Values estimated by a neural network (not first-principles results):

Within ML-r²SCAN, Y12Si5S28 in P1 is found to have a hole eff. mass of 6.4 m0.

Within ML-r²SCAN, Ni15GeSi4 in P4/mmm is found to have a bulk elastic modulus of 235 GPa.

Within ML-r2SCAN+rVV10, MgCdSb4 in C2221 is found to have an average electron effective mass of 0.218 m0.

Within ML-r2SCAN+rVV10, 1L-ZrS2/CoSi2 (111) is found to have an energy per unit area to separate the interface into unrelaxed slabs of 0.63 J/m2.